Surrogate-model predictions

Within surrogate r2SCAN+rVV10, a tetragonal HgCdTe<sub>2</sub>(100) [zincblende (110)]/tetragonal AgInSe<sub>2</sub>(101) junction is found to have a work of separation of 0.53 J/m².